Estimates, from a fitted model

Columns: ML-estimated bandgap [eV]; ML-estimated formation enthalpy [eV per atom]; ML-estimated highest phonon frequency [meV]; ML-estimated optical dielectric constant; ML-estimated total thermal conductivity [W/mK]
Zn0.75Cd0.25Te | 2.00 -0.56 23.0 7.2 3.37
SrGa2Cr2O7 | 3.04 -2.5 102 3.47 2.84
Rb2SrTa2O7 (I4/mmm) | 3.81 -3.0 101 3.80 1.71
CsSb1.7Gd0.3S4 | 1.85 -0.8 46.1 6.5 0.59
Ga2O0.18S2.82 | 3.12 -1.1 64.4 5.2 2.18
Sr1.98Ba0.02NiWO6 | 3.20 -2.6 106 4.29 2.94
Cs4KNa2Mn2O11 | 1.67 -1.7 105 3.41 1.02
ErP2BiO8 | 4.41 -2.7 137 3.56 2.09
BaPrZn2O6 | 3.20 -2.5 82.6 4.33 1.93
Tl1.5Ag0.5Hg3S4 | 1.84 -0.26 43.0 7.7 0.355
SmTmS3 | 2.19 -2.3 40.9 6.7 1.35
RbGaGeS4 | 3.36 -1.0 56.6 4.26 1.40
AgB3O5 (Pna21) | 4.13 -2.2 205 2.79 3.04
BiSeI0.6Br0.4 | 1.34 -0.43 24.2 10.1 0.59
Al0.02Ga0.98N | 3.39 -0.75 86.9 5.1 71
Sr2OSO3 | 4.96 -2.7 128 3.07 2.02
NaDy2Ag3Te4.7Se0.3 | 1.13 -0.9 22.8 9.0 0.52
Zn3As1.59P0.41 | 0.94 -0.29 38.8 12.6 2.40
CaAl2Hg2O6 | 3.27 -2.3 102 3.88 2.17
InHg7Te6Br5 | 1.86 -0.43 27.0 6.9 0.355
Cs2AgPbAuCl8 | 1.64 -1.2 42.1 4.92 0.439
Ba3Ti2S7 | 0.75 -2.0 51.3 7.6 0.498
KGe2P3 (C2/c) | 1.44 -0.30 52.1 8.2 5.7
Ba2Sr2Co4O10 | 0.93 -2.1 80.4 5.0 1.93